Estimates from a network trained on simulations for known or invented materials (not calculations)

ML-r²SCAN run on monoclinic Mo2ScN3 (space group Cm) finished: estimated slope of the minimum direct gap vs. ln(V/V0) = 0.80 eV
ML-r2SCAN+rVV10 run on tetragonal AlIn4AgSe8 (space group P-42m) finished: estimated slope of the minimum direct gap vs. ln(V/V0) = -0.91 eV